Estimates, from a fitted model

# ML-estimated thermal conductivity [W/(cm K)]; ML-estimated highest optical mode frequency [THz]; ML-estimated Debye temperature θ_D [K]; ML-estimated energy of formation [eV/atom]; ML-estimated shear modulus [gigapascals]
KAgTe | 0.0103 4.32 170 -0.70 14
Zn0.96Cd0.04WO4 | 0.0274 27.0 360 -2.1 51
CoPSe3 | 0.052 14.9 200 -0.31 20
La1.98Ce0.02C3.025 | 0.0298 37.1 340 -0.34 43
Sc3AlZn2S8 | 0.0263 13.0 380 -1.7 36
Zr3Mn3Sb4 | 0.0478 7.39 290 -0.59 48
CeNi4Sb12 | 0.072 6.97 260 -0.32 47
Ca2EuSb2 | 0.0262 5.33 220 -1.2 24